Properties predicted by machine learning for known or invented materials (not calculations)

- SnMgLi2Te4 (space group I-42m): ML-r²SCAN+rVV10 pressure derivative of the band gap -17 meV/GPa
- NiCuLu2O5 (space group Pmc21): ML-r²SCAN+U pressure derivative of the band gap -5 meV/GPa
- MoP4O12 (space group P-1): ML-r2SCAN pressure derivative of the band gap 2 meV/GPa
- AlPt2Hf2Sb (space group I-42d): ML-r2SCAN pressure derivative of the band gap 11 meV/GPa
- AlTeSe (space group C2/m): ML-r²SCAN+rVV10 pressure derivative of the band gap -112 meV/GPa
- KNa2Ge2O4 (space group P-1): ML-r²SCAN+U pressure derivative of the band gap 46 meV/GPa
- Al2BaSe4 (space group R3): ML-r²SCAN+rVV10 pressure derivative of the band gap 16 meV/GPa
- Cr2Sr3O7 (space group I4/mmm): ML-r²SCAN+U pressure derivative of the band gap -4 meV/GPa
- Ra2OSe (space group Pmn21): ML-r²SCAN+rVV10 pressure derivative of the band gap 6 meV/GPa
- Ir2CaBa7O12 (space group R32): ML-r2SCAN pressure derivative of the band gap -8 meV/GPa
- Ta2Hg2O7 pyrochlore: ML-r2SCAN pressure derivative of the band gap 23 meV/GPa
- Ta3AgCa4O12 (space group Im-3m): ML-r2SCAN pressure derivative of the band gap -41 meV/GPa
- SrZr3Sn2P6O24 (space group P1): ML-r²SCAN+U pressure derivative of the band gap 11 meV/GPa
- Co2BaS3 (space group P41212): ML-r2SCAN pressure derivative of the band gap -34 meV/GPa
- SnTiCa2Ge2O10 (space group P-1): ML-r2SCAN pressure derivative of the band gap 29 meV/GPa
- K2CdSiO4 (space group I-4): ML-r2SCAN pressure derivative of the band gap 53 meV/GPa
- Ca2Sm2O5 (space group Ima2): ML-r2SCAN (remark: 4f levels left out) pressure derivative of the band gap 7 meV/GPa
- In2BeSiN4 (space group I-42m): ML-r2SCAN pressure derivative of the band gap 23 meV/GPa
- Ca3Sr2Te4S (space group Pnma): ML-r²SCAN+rVV10 pressure derivative of the band gap -64 meV/GPa
- WVMn2O6 (space group R3): ML-r²SCAN+U pressure derivative of the band gap -10 meV/GPa
- TaTiLaO6 (space group P3): ML-r2SCAN pressure derivative of the band gap 4 meV/GPa
- Ga2CaGeTeO5 (space group P-1): ML-r2SCAN pressure derivative of the band gap 30 meV/GPa
- Sr2PHO5 (space group Pnnm): ML-r²SCAN+U pressure derivative of the band gap 60 meV/GPa
- C6H13CdNO9 (space group P21): ML-r²SCAN+rVV10 pressure derivative of the band gap 40 meV/GPa
- ScN2 (space group Pnma): ML-r2SCAN pressure derivative of the band gap -13 meV/GPa
- AlOF (space group P41212): ML-r²SCAN+U pressure derivative of the band gap 47 meV/GPa
- CrTaBa2O6 (space group P21/c): ML-r²SCAN+U pressure derivative of the band gap -6 meV/GPa
- Na2CoF8 (space group P21/c): ML-r²SCAN+U pressure derivative of the band gap -30 meV/GPa
- In2O5 (space group I4/m): ML-r²SCAN+rVV10 pressure derivative of the band gap 36 meV/GPa
- Ga3Sr3Si2SbO14 (space group P21/c): ML-r2SCAN pressure derivative of the band gap 55 meV/GPa
- Na6TaAg3Te3S10 (space group I-4): ML-r²SCAN+rVV10 pressure derivative of the band gap -34 meV/GPa